Calculated results with some random noise added

At the approximate HSE06 level, the nearest-neighbour pair of the C_O substitutional defect and one H atom in an interstitial position in monoclinic ZrO2 (P21/c) shows a transition level above valence band (+3/+1) of 2.63 eV. According to approximate HSE06, a complex of Mg replacing a B atom and a vacancy on the B site in cubic BN (remark: Mg_B–v_B can rearrange into a lower defect) has a -1/-2 thermodynamic level (from VBM) of 2.87 eV. According to approximate HSE06, the nearest-neighbour pair of the In-on-Ga substitution and the Mg-on-Ga substitution in wurtzite GaN (remark: a level of In_Ga–Mg_Ga(0) may be missing) has a thermodynamic charge transition level (0/-1) from the valence band of -0.06 eV. At the approximate HSE06 level, Hf at an Al site paired with a Si_Al substitution in θ-Al2O3 shows a location of ε(-1/-2) above the valence band edge of 5.92 eV. According to approximate HSE06, the C_N-Si_N complex in β-Si3N4 has a transition level above valence band (0/-2) of 4.58 eV. At the approximate HSE06 level, the N_O-Cu_i complex in m-HfO2 (remark: the host may rearrange around N_O–Cu_i(+6); N_O–Cu_i(+6) may not be converged; N_O–Cu_i(+5) may not be converged) shows a E(+6/+5) − E_VBM of 0.61 eV. At the approximate HSE06 level, the P_Si substitutional defect and the Si monovacancy side by side in hafnon (HfSiO4) (remark: P_Si–v_Si(+1) can rearrange into a lower defect; P_Si–v_Si can rearrange into a lower defect) shows a position of the +1/0 level above the VBM of 1.83 eV. According to approximate HSE06, the first-neighbour pair formed by the Li interstitial and the Ga_Si substitutional defect in low quartz (SiO2) (remark: Ga_Si–Li_i can rearrange into a lower defect) has a +1/0 charge-state transition energy above the VBM of 0.37 eV. At the approximate HSE06 level, Cl on S's site next to Re on W's site in tungstenite (WS2) (P63/mmc) (remark: at or just beyond a band edge in HSE06) shows a ε(+2/+1) − E_V of 0.07 eV. According to approximate HSE06, Al in place of one Hf atom in Hf0.5Zr0.5O2 in hafnia's polar orthorhombic form, with Hf and Zr in alternate (001) planes has a ε(0/-1) referenced to the valence band edge of 0.84 eV.